Note: every value here is a machine-learned estimate of the named method's result; none was calculated or measured. Some random noise has been added.

For the interstitial trapping energy for Si containing a single O interstitial attached to a dopant-vacancy complex of composition Zn4V (remark: all defects neutral), the surrogate HSE06 value is 1.80 eV.
According to surrogate r2SCAN+rVV10, the relaxed work of separation for the Ta(110)-on-polar orthorhombic hafnia-type HfO2(110) interface carrying 4.1 B atoms per square nanometre (remark: this method failed a lab check: a work of adhesion's change between two substrates) equals 2.5 J/m2.
Modelling a film of Pd(111) on ZrO2(111) (baddeleyite structure) with N at a coverage of 1/3 ML at the interface (remark: not checked against measurements) with surrogate r2SCAN, one finds that the work of separation (relaxed separated slabs minus the joined interface, per unit area, with the impurity on its preferred side) is 0.4 J/m².
Surrogate r2SCAN solute segregation energy (energy with the dopant at its preferred interface site less that with it in the semiconductor) for a single As atom replacing Si located at the SiGe(001)/NiGa (CsCl type) boundary (remark: an idealized interface): -0.38 eV.
Note that the surrogate HSE06 pairwise binding energy for the 1NN complex of a single Cu interstitial with interstitial Pd in monoclinic ZrO2 (remark: all defects neutral) is 0.6 eV.
The entry for an overlayer of K(110) on rock salt-type TaN(110) with a sheet density of 1.1e15 B atoms per cm² at the buried interface (remark: not checked against measurements) records the surrogate r2SCAN interfacial work of separation (both surfaces relaxed, impurity retained by the one that binds it more strongly) as 1.0 J/m².
Applied to one Sc atom in an interstitial position at the plane of contact between Ti2In5 (relaxed from COD 7222709) and Si(111) (remark: an idealized interface), surrogate r2SCAN gives the segregation energy (negative when the best interface site is more stable than a site inside the semiconductor) as -1.9 eV.
